Surrogate-model predictions for materials that may not exist.

According to ML-r2SCAN, CoNi₅ (Cmmm) has an elastic constant C66 of 147.2 GPa.
According to ML-r2SCAN, Hf₂MnIr (P4/mmm) has a B of 204 GPa.
At the ML-r2SCAN level, CrAl4Sc3 (P4/mmm) shows a Poisson ratio of 0.219.
At the ML-r2SCAN level, Sc₄AuCu₃ (Pmm2) shows an elastic constant C66 of 48.5 GPa.
According to ML-r2SCAN, Ra2Zr3O8 (C2/m) has a Young modulus of 100 GPa.
At the ML-r2SCAN level, MgPd2In2 (P-3m1) shows an imaginary part of the interband dielectric function at 5 eV of 5.48.
According to ML-r2SCAN+rVV10 shifted to the HSE06 gap, K₂PbPaS₄ (P2/m) has a linear absorption coefficient (direct transitions, 589 nm) of 0.1 per μm.
According to ML-r2SCAN+rVV10 with HSE06 band edges, InSb(110) on top of ZnSnF₆(01-12) has a CBO (InSb relative to ZnSnF₆) of -0.44 eV.
At the ML-r2SCAN shifted to the HSE06 gap level, CsNaPbF6 (P312) shows a direct absorption onset at α = 10 μm⁻¹ of 6.14 eV.
At the ML-r2SCAN+rVV10 level, CaRhAgBi₂ (P4/nmm) shows a wavelength of the dip in R(λ) of 541 nm.
According to ML-r2SCAN+rVV10, against HSE06's band edges, a carbon dopant on an arsenic site in AgAs₁₅ (P-1) has a deepest defect level measured from the nearest band edge of 0.327 eV.
According to ML-r2SCAN+rVV10, In(110) deposited on Ca₃Ti₂O₇(100), fit 2 has a d_min (film–substrate) of 2.23 angstrom.
At the ML-r2SCAN level, Zn₃(AsO₄)₂ (zinc arsenate) (Ibam) shows a F_vib(50 K) of 69.9 meV atom⁻¹.
According to ML-HSE06 with spin–orbit coupling, the junction between InGaAs (In fraction 0.1875) and In₀.₃₁₂₅Al₀.₄₃₇₅Ga₀.₂₅As₀.₆₂₅P₀.₃₇₅ (substrate: InP(001)) has a predicted band gap of In₀.₁₈₇₅Ga₀.₈₁₂₅As of 0.62 eV.
According to ML-r2SCAN+rVV10, CaAl2Cd2Ge3O12 (C2/c) has a F_vib(100 K) of 72.4 meV atom⁻¹.
According to ML-r2SCAN+rVV10, In₂AlAs₃ (Cmc2₁) (temp. 300 K) has a phonon thermal diffusivity of 10.7 mm²/s.